Estimated by a model fitted to DFT

crystal; functional; remark; work per unit area to separate the interface into two free surfaces [J/m²]
film of orthorhombic Ni3B (001) on cubic Ta (100); ML-predicted r²SCAN+rVV10; -; 5.77
P3121 BiPO4(10-10) on P63/mmc MoTe2(0001); ML-predicted r²SCAN+rVV10; -; 0.18
film of orthorhombic LaRh (010) on cubic Pt (111); ML-predicted r²SCAN+rVV10; -; 3.53
film of tetragonal NbGa3 (101) on trigonal AgScSe2 (10-12); ML-predicted r²SCAN+rVV10; this method failed a lab check: work of separation; 1.45
Pm-3m TlCl(100) on P63mc MgTe(11-20); ML-predicted r²SCAN+rVV10; -; 0.37
film of tetragonal Zr5Te4 (110) on hexagonal AgAlO2 (11-20); ML-predicted r²SCAN+rVV10; this method failed a lab check: work of separation; 1.25
film of cubic PrPt2 (111) on hexagonal SrAg5 (0001); ML-predicted r²SCAN+rVV10; -; 2.63
film of cubic TmTl (110) on trigonal SrMg2As2 (0001); ML-predicted r²SCAN+rVV10; this method failed a lab check: work of separation; 1.21
P-6m2 MoP(10-11) on Fm-3m LaSb(100); ML-predicted r²SCAN+rVV10; -; 1.9
film of hexagonal Lu (0001) on monoclinic Co2Al9 (011); ML-predicted r²SCAN+rVV10; -; 3.32
P63/mmc Co(0001) on Pm-3m SrMg(110); ML-predicted r²SCAN+rVV10; -; 2.34
Pbcn Mo2C(101) on R-3m TlErS2(0001); ML-predicted r²SCAN+rVV10; this method failed a lab check: work of separation; 1.36